README: all listed values are machine-learned estimates of what the stated method would give and should not be cited as calculations or measurements. Some random noise has been added.

Entry for a vacancy with one B and two Si on neighbouring lattice sites in germanium: ML-predicted HSE06 overall cluster binding energy (all species neutral, positive when more stable than the fully separated parts) = -0.6 eV.
For the Ti_Si substitutional defect adjacent to a single Ag interstitial in Si (Fd-3m) (remark: all defects neutral), we find the ML-predicted HSE06 defect-defect binding energy to be 2.5 eV.
If ML-predicted HSE06 is used for a pair of adjacent defects in Ge comprising interstitial Fe and an extra C atom between lattice sites (remark: all defects neutral), the resulting defect-defect binding energy is about 2.2 eV.
Here the total binding energy (neutral cluster relative to all its separate neutral parts, positive if bound) for a vacancy whose nearest neighbours include two C and two As in silicon is given by ML-predicted HSE06 as 4.7 eV.
The neutral complex binding energy for the 1NN complex of the Mn_i defect with the N-on-Ge substitution in SiGe, ordered as zinc blende (the real alloy is random), according to ML-predicted HSE06, is 1.8 eV.
Turning to Ge containing the Li-on-Ge substitution and the Cu interstitial as nearest neighbours, the ML-predicted HSE06 neutral-pair binding energy amounts to about 1.9 eV.
The ML-predicted HSE06 prediction for the defect-defect binding energy of Si with substitutional C sitting right next to N on the Si sublattice (remark: all defects neutral) is about 0.9 eV.
With the ML-predicted HSE06 functional, the pair stabilization energy (energy saved by combining two neutral defects into a neutral complex) for interstitial O in the first coordination shell of the Zr_i defect in germanium works out to 0.96 eV.
For Ge containing a single Mn interstitial attached to a dopant-vacancy complex of composition Al3V (remark: all defects neutral), the interstitial trapping energy expected from ML-predicted HSE06 is 3.20 eV.
In the ML-predicted HSE06 description of interstitial Au and a single Au interstitial in adjacent positions in the germanium lattice, the pair dissociation energy (energy needed to split the neutral pair into isolated neutral defects) is 1.4 eV.
We report the ML-predicted HSE06 neutral-pair binding energy for La occupying one Ge site next to the Al_Ge substitutional defect in germanium as about 0.5 eV.
Checked the ML-predicted HSE06 interstitial detachment energy (cost of moving the added interstitial far from the cluster, all species neutral) for silicon containing an interstitial C atom attached to the vacancy-centred S2V cluster and got 2.62 eV.
The ML-predicted HSE06 data give the trap binding energy (last interstitial only, all species neutral, positive if trapped) for the dopant-decorated vacancy Zn2V in Si (Fd-3m) with B at an interstitial site attached as 4.52 eV.
